Machine-learning estimates for known or invented materials

tetragonal Ba₅YBi₂Te₃Se₃ (P-42₁m) was studied in ML-r2SCAN+rVV10, where its shear modulus equals 21.7 GPa.
Within ML-r2SCAN+rVV10, monoclinic Cs₂UO₂F₄ (P2₁/c) (remark: without LO-TO splitting) is found to have a top optical phonon of 934 cm-1.
A neutral Zn vacancy in Ti5Zn3B4AsRu7 (P-1) (Zn-rich) was studied in ML-r2SCAN, where its defect formation energy equals 1.25 eV.
Within ML-r2SCAN, Zr4Ag5 (I4/mmm) is found to have a mean linear thermal expansion at 300 K of 11.3 ppm/K.
Within ML-r2SCAN, the (11-20) surface of Cr6In3P5 (P63/mmc) is found to have a work function of 4.36 eV.
rhombohedral TaGe₂Te₆ (R3) was studied in ML-r2SCAN+rVV10, where its bulk modulus equals 24.4 GPa.
an orthorhombic TaNbSi₂N₆(100) slab (Pmm2) was studied in ML-r2SCAN, where its surface energy equals 1.35 J/m2.
a cubic As(211) slab (Im-3m) was studied in ML-r2SCAN+rVV10, where its surface energy equals 0.41 J/m2.
AgMg(110) bonded to MoN(0001) was studied in ML-r2SCAN+rVV10 (remark: this method failed a lab check), where its work of separation equals 2.41 J/m².
H7C7O (C2/m) was studied in ML-r2SCAN+rVV10, where its energy of formation equals -0.13 eV/atom.
C6H2N3O7Tl (P21/c) was studied in ML-HSE06, where its estimated band gap equals 2.85 eV.
Within ML-r2SCAN, a cubic LiCuZn₂(331) slab (Fm-3m) is found to have a surface energy of 1.15 J/m2.